Rough figures, taken from calculations and perturbed at random

Compound & Symmetry & System & Theory & Remark & Result \\
\hline
ZnO & P63mc & Mo migration by the interstitial mechanism, wurtzite, charge +4, unpaired electrons: 2 & approximate HSE06 & In r2SCAN a form with the displaced host atom further from the guest, or the host further rearranged, lies up to 0.8 eV below the lowest compact form & migration energy for two-dimensional diffusion in the (0 0 1) plane 1.23 eV \\
HfSiO4 & I41/amd & Pd migration by the interstitial mechanism, zircon-type, charge +2 & approximate HSE06 & - & E_mig along [0 0 1] 0.6 eV \\
4H-SiC & - & manganese diffusing interstitially, q = +2, unpaired electrons: 5 & approximate r²SCAN & - & migration energy for two-dimensional diffusion in the (0 0 1) plane 2.54 eV \\
ordered zinc blende SiGe & - & potassium diffusing interstitially, q = +1 & approximate r²SCAN & - & 3D migration energy barrier Em 1.3 eV \\
tetragonal SrTiO3 & - & indium diffusing interstitially, q = +3 & approximate HSE06 & - & 3D migration energy barrier Em 0.88 eV \\
ZrO2 & P21/c & Cu migration by the interstitial mechanism, monoclinic, charge +2, unpaired electrons: 1 & approximate r²SCAN & - & 3D migration energy barrier Em 2.5 eV \\
AlAs & F-43m & Sc migration by the vacancy mechanism, zinc-blende, on Al's site, paired with a vacancy of Al, charge -3 & approximate r²SCAN & - & 3D migration energy barrier Em 1.93 eV \\
ordered crystalline InGaZnO4 & - & arsenic diffusing interstitially, q = +3 & approximate r²SCAN & - & E_mig along [0 1 0] 1.18 eV \\